Predictions of a model fitted to DFT for known or invented materials

Calculations on amorphous Ge45Ga17S38 with ML-r²SCAN with HSE06's shift (remark: a learned potential made the glass; this method failed a lab check) yield a predicted Tauc bandgap E_g of 0.80 eV. With ML-r²SCAN with HSE06's shift, we obtain for a-Nb₁₇.₂Si₁₂Bi₁.₅O₆₉.₃ (remark: a learned potential made the glass; this method failed a lab check) a predicted Tauc bandgap E_g of 4.39 eV. Calculations on a-Sn₂₁.₇Mg₈.₃Ge₆.₁O₆₃.₉ with ML-r²SCAN with HSE06's shift (remark: a learned potential made the glass; this method failed a lab check) yield a predicted Tauc bandgap E_g of 2.74 eV. With ML-r²SCAN with HSE06's shift, we obtain for amorphous Hf64Al36 oxynitride with 26% N (remark: a learned potential made the glass; this method failed a lab check) a predicted Tauc bandgap E_g of 3.99 eV. With ML-r²SCAN with HSE06's shift, we obtain for a-P₁₉.₃Hf₅.₇Zr₅.₁O₆₉.₉ (remark: a learned potential made the glass; this method failed a lab check) a predicted Tauc bandgap E_g of 5.93 eV. Calculations on amorphous Ge39Lu37W24 oxide with ML-r²SCAN with HSE06's shift (remark: a learned potential made the glass; this method failed a lab check) yield a predicted Tauc bandgap E_g of 4.44 eV. With ML-r²SCAN with HSE06's shift, we obtain for a-NbSiSeS (atomic ratio Nb:Si:Se:S = 25:24:18:33) (remark: a learned potential made the glass; this method failed a lab check) a predicted Tauc bandgap E_g of 1.85 eV. Calculations on amorphous Ba74Al26 oxide with ML-r²SCAN with HSE06's shift (remark: a learned potential made the glass; this method failed a lab check) yield a predicted Tauc bandgap E_g of 4.12 eV. Calculations on a-Na₂₆.₆Si₂₀O₅₃.₄ with ML-r²SCAN with HSE06's shift (remark: a learned potential made the glass; this method failed a lab check) yield a predicted Tauc bandgap E_g of 5.07 eV. Calculations on a-Y–La–O–N (38.4 at.% Y, 9.6 at.% La, 12 at.% O and 40 at.% N) with ML-r²SCAN with HSE06's shift (remark: a learned potential made the glass; this method failed a lab check) yield a predicted Tauc bandgap E_g of 2.60 eV. Calculations on a-Si₂₈.₈Ta₃.₉O₆₇.₃ with ML-r²SCAN with HSE06's shift (remark: a learned potential made the glass; this method failed a lab check) yield a predicted Tauc bandgap E_g of 5.86 eV. With ML-r²SCAN with HSE06's shift, we obtain for a-SnAsSb (atomic ratio Sn:As:Sb = 45:24:31) (remark: a learned potential made the glass; this method failed a lab check) a predicted Tauc bandgap E_g of 0.27 eV. Calculations on amorphous Sb54Sn38La8 oxide with ML-r²SCAN with HSE06's shift (remark: a learned potential made the glass; this method failed a lab check) yield a predicted Tauc bandgap E_g of 2.75 eV. Calculations on amorphous Mg57Fe43 oxide with ML-r²SCAN with HSE06's shift (remark: a learned potential made the glass; this method failed a lab check) yield a predicted Tauc bandgap E_g of 4.00 eV. With ML-r²SCAN with HSE06's shift, we obtain for a-TeSe (atomic ratio Te:Se = 51:49) (remark: a learned potential made the glass; this method failed a lab check) a predicted Tauc bandgap E_g of 0.73 eV. Calculations on a-AgZrSe (atomic ratio Ag:Zr:Se = 12:9:79) with ML-r²SCAN with HSE06's shift (remark: a learned potential made the glass; this method failed a lab check) yield a predicted Tauc bandgap E_g of 1.03 eV.